ordered Cd2InTe1.2Se0.8As in P3m1 / ML-DD-r²SCANH with spin-orbit coupling / predicted band gap Eg: 0.72 eV
interface between VSi2 and InGaAs2(110) / ML-DFT-r2SCAN / areal energy density of the interface: 1.62 J/m2
Mg2SrAs2 in P-3m1, vanadium dopant on a strontium site, in the growth that favours it most / ML-r²SCAN+rVV10 with HSE06 band edges (remark: further charges may be stable) / formation energy for EF in the middle of the band gap: 1.29 eV
interface between Sn and 3C-SiC(100) / ML-DFT-r2SCAN / areal energy density of the interface: 1.61 J/m2
Y2GeS in I-42d / ML-r²SCAN+rVV10 (remark: without LO-TO splitting) / highest Γ-point phonon frequency: 260 cm-1
kesterite SnMgCu2Se4, lithium dopant on a magnesium site (Li_Mg), in the growth that favours it most / ML-r²SCAN with HSE06 band edges (remark: further charges may be stable) / formation energy for EF in the middle of the band gap: 0.27 eV
cubic TiN(100) on an orthorhombic CsPbBr3(010) substrate / ML-r²SCAN+rVV10 with HSE06 band edges (remark: this method failed a lab check) / φBn: -0.16 eV
MgHfTeO6 in P-31c / ML-DFT-r2SCAN / electronic dielectric constant: 3.69
interface between ErSb and ZnS(110) / ML-DFT-r2SCAN / areal energy density of the interface: -0.61 J/m2
triclinic W2La2O9 (001) surface, from the bulk band edges / ML-DFT-r2SCAN / ionisation energy: 7.30 eV
amorphous Co59Mg26Zr15 oxide / ML-DFT-r2SCAN (remark: a learned potential made the glass) / DC dielectric constant: 14.8
In0.875Ga0.125As/In0.3125Al0.25Ga0.4375As0.75Sb0.25 heterojunction on InP(001) / ML-HSE06+SOC (remark: this method failed a lab check) / valence-band edge of In0.875Ga0.125As above that of In0.3125Al0.25Ga0.4375As0.75Sb0.25: -0.05 eV